Machine-learning estimates for materials that may not exist (not simulated directly):

Within ML-r2SCAN, the (001) face of Mg₂ScO₃ (#71) is found to have a vacuum work function of 3.1 eV.

Within an ML model of a learned potential, amorphous As63La34Ti3 oxynitride with 31% N is found to have a density of 5.0 g/cc.

a Cr contact to GaP (100) was studied in ML-r2SCAN, where its specific interface energy γ_i equals 1.2 J m⁻².

PdCuAg (#63) was studied in ML-r2SCAN, where its free-carrier plasma frequency equals 6.3 eV.

a-Ca₂₁Fe₇₀Zr₉ was studied in ML-r2SCAN (remark: a learned potential made the glass), where its density equals 5.3 g/cc.

BiTeSF₇ (#9) was studied in ML-HSE06, where its estimated energy band gap equals 4.9 eV.

Within ML-r²SCAN+rVV10, the (331) face of Pt₂ZnSe (#225) is found to have a vacuum work function of 5.0 eV.

Within ML-HSE06 + SOC, the interface of InP with ZnS₁₋ₓTeₓ (x = 0.75) grown on In₀.₂₅Ga₀.₇₅As(001) (remark: this method failed a lab check) is found to have an E_c(ZnS₀.₂₅Te₀.₇₅) - E_c(InP) of 0.7 eV.

an amorphous SiO₂/HfO₂ stack with an oxide layer whose cations are 50% magnesium and 50% terbium was studied in ML-r2SCAN (remark: a learned potential made the glass; this method failed a lab check; the HfO2 is largely crystalline), where its threshold-voltage change (ΔV_TH) equals -0.38 V.

non-crystalline Al₀.₃₄Hf₀.₃₄Nb₀.₃₂O₁.₉₉ was studied in ML-r²SCAN+rVV10 (remark: a learned potential made the glass), where its formation energy per atom equals -3.3 eV atom⁻¹.

ScTe (#187) was studied in ML-r2SCAN, where its bulk resistivity at room temperature equals 51 uOhm cm.

non-crystalline As₁₁Ga₈Sb₁₁Te₇₀ was studied in an ML model of a learned potential, where its density equals 5.7 g/cc.